| Formula | Space group | Method | Formation enthalpy [eV/atom] |
|---|---|---|---|
| monoclinic ZnRhY2 | P21/m, #11 | ML-r2SCAN | -0.6 |